Estimated by a model fitted to DFT

- hexagonal boron nitride, Pdᵢ migration, +2 charge state: ML-predicted HSE06 migration barrier 0.45 eV